Surrogate-model predictions for materials that may not exist (not first-principles results):

ML-r²SCAN+U+rVV10 run on SrV4O9 [P4/n], (001) surface finished: ionization energy = 3.69 eV
ML-r²SCAN+rVV10 run on (21-31) SnLuSe3 surface [R-3] finished: ionization energy = 5.47 eV
ML-DFT (r2SCAN) run on table salt (NaCl) [Pm-3m], (110) surface plane finished: ionization energy = 6.59 eV
ML-r²SCAN+U run on MnHfO3 [P63cm], (11-20) surface finished: ionization energy = 5.07 eV
ML-r²SCAN+U run on (001) MoV2O7 surface [P-1] finished: ionization energy = 6.53 eV
ML-DFT (r2SCAN) run on ZrTi2N4 [Cmcm], (112) surface finished: ionization energy = 4.90 eV
ML-r²SCAN+rVV10 run on (110) FeKSeS surface [C2] finished: ionization energy = 4.45 eV
ML-r²SCAN+rVV10 run on (010) In7CsS9 surface [Pmmn] finished: ionization energy = 4.75 eV